ML-r2SCAN+rVV10 and r2SCAN gives SnTe2Se3O3 in No. 146 a (k_t²)_max of 16.48 %.
ML-r2SCAN gives the sodium beryllium tantalum oxide NaBe4TaO7 in No. 186 a (k_t²)_max of 0.58 %.
ML-r2SCAN gives Li8N2Se in I41md a (k_t²)_max of 1.92 %.
ML-r2SCAN predicts that KBiP4O12 in P21 has a (k_t²)_max of 4.44 %.